{"compound": "Cs2Mn2RhAlAs4", "space_group": "P4mm", "method": "ML-r2SCAN", "energy change from FM to the most stable non-FM ordering [meV per magnetic atom]": -271}